A fitted model's guesses for real and hypothetical materials (not first-principles results):

Q: What does ML-RPBE give for the (10-10) surface of Zr2Ta4SbC3 (space group P63/mmc)?
A: The RPBE-calculated hydrogen adsorption energy ΔE_H* is -0.78 eV.

Q: What does ML-HSE06 give for rhombohedral K₄RhIr₃S₈ (space group R3̄m)?
A: The estimated E_gap is 2.08 eV.

Q: What does ML-DD-r2SCANH give for monoclinic MgSc₇Fe₇Se₂₂ (space group C2/m)?
A: The estimated E_gap is 1.11 eV.

Q: What does ML-r2SCAN give for hexagonal Pt₃SrO₈ (space group P6₃mc)?
A: The plasma frequency is 0.67 eV.

Q: What does ML-r2SCAN give for orthorhombic Ca₂Au₅Sc₄ (space group Fmmm)?
A: The plasma frequency is 2.80 eV.

Q: What does ML-r2SCAN+rVV10 give for trigonal CaHg₂P₂ (space group P3) (temperature: 300)?
A: The isotopically pure average lattice thermal conductivity at 300 K (r2SCAN, BTE) is 0.96 W/m-K.

Q: What does ML-r2SCAN+rVV10 give for trigonal BaMg₂P₂(101̄1)/cubic YPd₃(100) (remark: this method failed a lab check)?
A: The work of separation (WoS) is 2.07 J m-2.

Q: What does ML-r2SCAN give for the (010) surface of RbNbW2O9 (space group Cmm2)?
A: The ionization potential is 5.63 eV.

Q: What does ML-r2SCAN+rVV10 give for Ag(111) on MgB2(10−11) (aluminium diboride structure) (remark: this method failed a lab check)?
A: The interfacial cleavage energy is 2.02 J m-2.

Q: What does ML-HSE06 give for FeTiTaO6 (space group P42nm) (remark: without LO-TO splitting)?
A: The ω_max(Γ) is 857 cm^-1.

Q: What does ML-RPBE give for the tetragonal Mg₂Ir₅FeSi₂ (110) surface (space group P4/mbm)?
A: The RPBE-calculated carbon adsorption energy ΔE_C* is 1.79 eV.

Task: estimate the ML-HSE06 result for orthorhombic Cs₂H₂Br₃F (space group Fmm2).
Answer: estimated E_gap 5.56 eV

Q: What does ML-HSE06 give for H at an interstitial site in orthorhombic SrMgGe (space group Pnma) (remark: further charges may be stable)?
A: The acceptor level (0/-) above Ev is 0.09 eV.

Q: What does ML-r2SCAN with HSE06 band edges give for a Mn dopant on a Cu site in tetragonal CaCuSF (space group P4/nmm) (remark: further charges may be stable)?
A: The acceptor level (0/-) above Ev is 2.76 eV.

Task: estimate the ML-r2SCAN+rVV10 result for MAX-phase Ti₂AlN(0001)/matlockite-type PbBrF(001) (remark: this method failed a lab check).
Answer: work of separation (WoS) 1.58 J m-2

Task: estimate the ML-r2SCAN result for the orthorhombic CaSnN₂ (100) surface (space group Pna2₁) (from the bulk band edges).
Answer: ionization potential 4.27 eV

Q: What does ML-r2SCAN+rVV10 give for the (001) surface of Ba16MgV7O34 (space group Cm)?
A: The surface energy per unit area is 0.67 J m-2.

Q: What does ML-r2SCAN give for 61.1SiO₂-18.8La₂O₃-13.2Sc₂O₃-6.9Ta₂O₅ glass (mol%) (remark: a learned potential made the glass)?
A: The estimated gap with tail states is 4.32 eV.

Task: estimate the ML-r2SCAN with HSE06 band edges result for a VN contact to F-terminated diamond(110) (remark: this method failed a lab check).
Answer: electron Schottky barrier 1.34 eV

Task: estimate the ML-r2SCAN result for the cubic YbNi₄In (110) surface (space group F4̄3m).
Answer: E_vac − EF 3.89 eV

Task: estimate the ML-r2SCAN result for hexagonal Hf₃Fe₂IrAl₃ (space group P6̄2m).
Answer: ΔEf -0.52 eV atom⁻¹

Task: estimate the ML-r2SCAN with HSE06's shift result for 34ZnO-31WO₃-20SiO₂-15GeO₂ glass (mol%) (remark: a learned potential made the glass; this method failed a lab check).
Answer: estimated E_Tauc 4.44 eV

Task: estimate the ML-r2SCAN with HSE06 band edges result for an O self-interstitial in monoclinic CaTe₂O₅ (space group P2₁/c) (at the chemical potential limit most favorable to the defect) (remark: further charges may be stable).
Answer: ΔHf (EF = E_VBM + Eg/2) 1.21 eV

Task: estimate the ML-r2SCAN+rVV10 result for orthorhombic NbW₂MoS₈ (space group Pmm2).
Answer: plasma frequency 1.64 eV

Task: estimate the ML-r2SCAN+rVV10 result for cubic Na₄Si₃B₃O₁₂Br (space group P4̄3n).
Answer: ΔEf -2.70 eV atom⁻¹

Q: What does ML-r2SCAN give for triclinic Y₄Sc₃Pa₆Nb₃O₃₀ (space group P1)?
A: The estimated E_gap is 0.45 eV.

Task: estimate the ML-r2SCAN result for Fe3Sn on amorphous ZrO2 (remark: a learned potential made the glass; this method failed a lab check).
Answer: effective work function of the metal on the dielectric 4.41 eV

Q: What does ML-r2SCAN+rVV10 give for Au(111) on top of Mg-terminated cubic perovskite-structured KMgF₃(001) (remark: this method failed a lab check)?
A: The interfacial cleavage energy is 0.48 J m-2.

Q: What does ML-r2SCAN+rVV10 give for bilayer BaSbSe2F (remark: this method failed a lab check)?
A: The reversible work of separation per unit interface area is 0.332 J m-2.

Task: estimate the ML-r2SCAN result for rhombohedral Y₁₆CoNi₄Ir₇ (space group R3̄m).
Answer: bulk modulus B 91 GPa

Q: What does ML-r2SCAN+rVV10 give for Fr2CeAg2Te4 (space group C2/m)?
A: The estimated E_gap is 0.34 eV.

Q: What does ML-r2SCAN give for V3Ga3Zn2 (space group Pmmm)?
A: The ΔEf is -0.22 eV atom⁻¹.